Predictions of a model fitted to DFT for known or invented materials (not simulated directly).

## YWBO6 (P21)
ML-r2SCAN results
ionic permittivity: 7.7

## Sr2ZnSiS5 (Pnma, #62)
ML-r2SCAN results
ionic permittivity: 5.8

## Ba3SrAs8O16 (C2, #5)
ML-r²SCAN and r²SCAN+rVV10 results
ionic permittivity: 6.7

## HfP2Se6 (R3)
ML-r²SCAN and r²SCAN+rVV10 results
ionic permittivity: 2.73